Approximate values: calculated results with some random noise added.

The entry for C on As's site next to In on Ga's site in zinc-blende GaAs (F-43m) records the approximate DFT-HSE06 pairing energy for neutral pair from neutral constituents (energy cost of separating the pair) as 0.38 eV.
The approximate DFT-r2SCAN number for the energy of the lowest-lying structure found with net charge 0 and pair distance 3.73 Å, referenced to the closest pair of the Sr–vacancy complex (Sr_Hf–Va_O) in m-hafnium oxide is about 1.32 eV.
Here the conduction band offset Ec(top layer) − Ec(bottom layer) for PtTeS/HfS2 bilayer is given by approximate r2SCAN+rVV10 with HSE06 band edges as -0.53 eV.
The entry for interstitial W (W_i) diffusion in ordered ferroelectric HZO (#7, +2 charge state) records the approximate DFT-HSE06 migration energy along [0 0 1] as about 3.00 eV.
Evaluating the conduction band offset Ec(top layer) − Ec(bottom layer) for MoSTe/WSSe bilayer with approximate r2SCAN+rVV10 with HSE06 band edges gives about 0.37 eV.
Note that the approximate DFT-HSE06 transition level (2+/−) below Ec for N on O's site next to Ti on Zr's site in monoclinic ZrO2 (P21/c) is 2.90 eV.
Our approximate DFT-HSE06 estimate of the pairing energy for Ga_Si⁺ + Ge_Si⁰ ⇌ (Ga_Si-Ge_Si)⁺ (energy cost of separating the pair) for the Ga–Ge complex (Ga_Si–Ge_Si) in low quartz (silica) is 0.2 eV.
The 3D migration barrier for interstitial Sn (Sn_i) diffusion in anatase titanium dioxide (#141, +4 charge state) (remark: In r2SCAN a form with the displaced host atom further from the guest, or the host further rearranged, lies up to 0.2 eV below the lowest compact form), according to approximate DFT-r2SCAN, is about 1.27 eV.
For B for Si in the film (site 8, with 7 Ti and 1 Si as neighbours) at a contact of amorphous Ti0.50Si0.50 on Si, sample 1, we find the approximate HSE06 + SOC ΔSBH for electrons to be 0.11 eV.
With exchange and correlation described by approximate DFT-HSE06, the transition level (5+/3+) above Ev for the C–Mg complex (C_O–Mg_In) in bixbyite indium oxide (#206) (remark: C_O–Mg_In(+5) may not be converged; C_O–Mg_In(+3) has rearranged away from the named sites) is 1.6 eV.
When interstitial S (S_i) diffusion in β-gallium oxide (#12, neutral) is treated with approximate DFT-r2SCAN, the migration energy along [0 1 0] is about 0.71 eV.
In this work, the double donor level (2+/+) above Ev for the Ga–Cu complex (Ga_Al–Cu_i) in sapphire (alumina) at the approximate PBE0 level is about 3.51 eV.
The approximate r2SCAN (VASP, relaxed, spin orbit: False) data give the ΔSBH for electrons for In for Si in plane 3 (site 3, with 4 Si as neighbours) at a contact of amorphous Ni0.50Si0.50 on Si, sample 4 as about 0.4 eV.
The predicted max. ETS over solute jumps for Sn migration by the vacancy mechanism in Sc2O3 (Ia-3, bixbyite, on Sc's site, paired with a vacancy of Sc, charge -2), using approximate DFT-r2SCAN, is 2.83 eV.
